# ML estimates for real and hypothetical materials (not simulated directly)

When a (010)-oriented surface of nickel scandium oxide Ni2Sc2O5 (C2/c, No. 15) (from the bulk band edges) is calculated with ML-r2SCAN meta-GGA, the ionization energy is 4.95 eV.
We ran ML-HSE06 hybrid DFT on the BiPO4 (101) surface (I4_1/amd, No. 141) (from the bulk band edges) and found that its ionization energy is 6.72 eV.
When AlCdGeAuN4 (I-42m) is calculated with ML-r2SCAN meta-GGA (remark: without LO-TO splitting), the top optical phonon is 824 cm-1.
When intermetallic MgZrZn (P4mm, No. 99) is calculated with ML-r2SCAN meta-GGA, the energy of formation is -0.15 eV/atom.
When the Nb3Fe6Co26Ni3Mo (110) surface (P1, No. 1) is calculated with ML-r2SCAN meta-GGA, the work function is 4.45 eV.
When intermetallic FeSc4Cu5 (P4/mmm, No. 123) is calculated with ML-r2SCAN meta-GGA, the bulk modulus is 104 GPa.
When a neutral O-site vacancy (V_O) in strontium gold oxide Sr2AuO3 (Cmcm, No. 63) (O-rich growth conditions) is calculated with ML-r2SCAN+rVV10, the defect formation energy is 2.51 eV.
We ran ML-r2SCAN meta-GGA on the calcium niobium oxide CaNb2O4 (Cmcm, No. 63) and found that its estimated band gap is 0.00 eV.
We ran ML-r2SCAN meta-GGA on the rhodium niobium oxide RhNbO4 (Cmmm, No. 65) and found that its bulk modulus is 243 GPa.
When the Ir2TeS3 (101) surface (Pnma, No. 62) is calculated with ML-r2SCAN+rVV10, the surface energy is 0.86 J/m2.
When a (10-11)-oriented surface of platinum titanium nitride PtTi4N3 (P6_3/mmc, No. 194) is calculated with ML-r2SCAN meta-GGA, the work function is 3.51 eV.
When GaBW2O9 (R-3c, No. 167) is calculated with ML-r2SCAN, quasi-harmonic to first order, the mean linear thermal expansion at 300 K by r2SCAN is 6.4 10⁻⁶/K.
We ran an ML model of a dielectric-dependent hybrid+SOC on K0.5Na0.5NbO3/Ba0.5Ca0.5TiO3 on SrHfO3(001) (remark: this method failed a lab check) and found that its hole barrier from the first layer into the second is 0.03 eV.
We ran ML-r2SCAN meta-GGA on Ba24W6ReSbO48 (Fm-3m, No. 225) and found that its energy of formation is -2.83 eV/atom.
When S42Ge22Se21Sn15 glass is calculated with ML-r2SCAN+D3 (remark: a learned potential made the glass), the estimated gap without tail states is 1.89 eV.
We ran ML-r2SCAN meta-GGA on CdAsO3F (P2_1/m, No. 11) and found that its hole mass is 3.3 m_e.
We ran ML-r2SCAN+rVV10 on a (101)-oriented surface of strontium lead selenide SrPb4Se5 (I4/m, No. 87) and found that its surface energy is 0.46 J/m2.
We ran ML-r2SCAN meta-GGA on the molybdenum phosphide Mo3P (I-42m, No. 121) and found that its phonon-limited resistivity at 300 K is 168 μΩ cm.
When Y3Cu2HgTe6 (P31m) is calculated with ML-r2SCAN meta-GGA, the shear modulus is 15.2 GPa.
When Te on Mg's site in Mg4Zn2Si3Ge3Te6 (P-3) (in the growth that favours it most) is calculated with ML-r2SCAN with HSE06 band edges (remark: further charges may be stable), the formation energy with Fermi level in mid gap is 1.95 eV.
When Mo2B(101) (CuAl2 structure) covered by Cr(110) is calculated with ML-r2SCAN+rVV10 (remark: this method failed a lab check), the work of separation is 4.58 J/m².
We ran ML-r2SCAN+rVV10 with HSE06 band edges on hexagonal MoSe2(0001) covered by monoclinic La2Si2O7(011) and found that its valence offset (film less substrate) is -0.56 eV.
We ran ML-r2SCAN+U, with HSE06's ε∞ on Ba2CuSi2MoO9 (R-3, No. 148) and found that its static permittivity is 13.5.
When the GaSb/GaAs0.75P0.25 heterojunction, pseudomorphic on GaAs(110) is calculated with ML-HSE06+SOC (remark: this method failed a lab check), the hole barrier from the first layer into the second is 1.26 eV.